Estimates, from a fitted model

compound | ML-estimated fundamental band gap [eV]
S3Br2O12: 3.52
Li0.11Ni0.89O: 3.78
Sn0.3Ge0.7Se: 1.00
PtRb2O2: 2.05
Rh2Ba2Se5: 0.76
Sn0.8Te0.2Se2: 1.22
HgBaGeS4: 3.12
Sr3GeSb2S8: 1.90